Output of a DFT surrogate (not simulated directly).

Calculations on the (10-14) ErNaS$_2$ surface (R-3m, #166) with ML-r²SCAN yield a surface energy per unit area of 0.52 J m⁻².
Calculations on the interface of LaIn$_{0.75}$Al$_{0.25}$O$_3$ with BaTi$_{0.75}$Zr$_{0.25}$O$_3$, (001) orientation, at the in-plane lattice constant of Ba$_{0.5}$Pb$_{0.5}$TiO$_3$ with an ML model of a dielectric-dependent hybrid + spin-orbit coupling (remark: this method failed a lab check) yield a VBM of LaAl$_{0.25}$In$_{0.75}$O$_3$ relative to BaZr$_{0.25}$Ti$_{0.75}$O$_3$ of 0.20 eV.
Calculations on a-Si$_{62}$Ge$_{26}$Te$_{12}$ with ML-r2SCAN+D3 (remark: a learned potential made the glass) yield an energy of formation (E$_{form}$) of -0.18 eV/atom.
With ML-HSE06, we obtain for N on Co's site in Co3WN4 (Pmn21) (remark: further charges may be stable) a trap level E$_t$ − E$_v$ (0/-1) of 1.30 eV.